# Predictions of a model fitted to DFT (not first-principles results)

ML-HSE06 run on Tl₂Se₃O₉ in P2₁/c, No. 14 finished: predicted band gap = 3.59 eV
ML-HSE06 run on SnV2I6 in R3m finished: predicted band gap = 2.55 eV
ML-HSE06 run on Tl₅SbS₃I₂ in P-1, No. 2 finished: predicted band gap = 1.98 eV
ML-HSE06 run on Rb₂ClF·2H₂O in Pmm2, No. 25 finished: predicted band gap = 6.63 eV
ML-HSE06 run on MgYF₅ in C2/c, No. 15 finished: predicted band gap = 9.66 eV
ML-HSE06 run on InHg₂CuTe₄ in P222₁, No. 17 finished: predicted band gap = 0.50 eV
ML-HSE06 run on Ba2PdCuSb2 in P-6m2 finished: predicted band gap = 0.00 eV
ML-HSE06 with spin-orbit coupling run on ZnSi₂C₂ in P3m1, No. 156 finished: predicted band gap = 0.05 eV
ML-DD-RSH-CAM run on MgLu₂O₄ in Cmcm, No. 63 finished: predicted band gap = 6.33 eV
ML-HSE06 run on CrLaSrO₄F₃ in Cc, No. 9 finished: predicted band gap = 4.32 eV
ML-HSE06 run on Co₂Sr₃Li₃P in P-62m, No. 189 finished: predicted band gap = 0.39 eV
ML-GW (G₀W₀@r2SCAN) run on Ag₃NaF₁₀ in Pbca, No. 61 finished: predicted band gap = 4.05 eV
ML-HSE06 run on Bi₂AcLi₂K in P-3m1, No. 164 finished: predicted band gap = 1.00 eV
ML-DD-r2SCANH with spin-orbit coupling run on Y₃Cs₂BO₄N₂ in R-3m, No. 166 finished: predicted band gap = 4.65 eV
ML-HSE06 run on LaAs2P3 in P21/m finished: predicted band gap = 0.00 eV
ML-DD-r2SCANH with spin-orbit coupling run on HfLu₂La₂Ba₂GeO₁₂ in P-1, No. 2 finished: predicted band gap = 6.65 eV
ML-HSE06 run on B8H14AgNO5S in P21/c finished: predicted band gap = 5.07 eV
ML-HSE06 run on K₅TlCe₂S₆O₂₄ in C2/m, No. 12 finished: predicted band gap = 4.71 eV
ML-HSE06 run on C₉H₁₂ClBr₃O₃Mg in P-1, No. 2 finished: predicted band gap = 4.67 eV
ML-HSE06 run on Cs2RaSrMg2F10 in P21/c finished: predicted band gap = 8.59 eV
ML-evGW0 run on In3TiCN3 in Pmn21 finished: predicted band gap = 1.94 eV
ML-HSE06 run on Rb6AuBr3F2 in P21/c finished: predicted band gap = 4.19 eV
ML-HSE06 run on Ca3Ta4O12F2 in P21/c finished: predicted band gap = 5.20 eV
ML-HSE06 run on Ag2AuF3 in C2/m finished: predicted band gap = 1.29 eV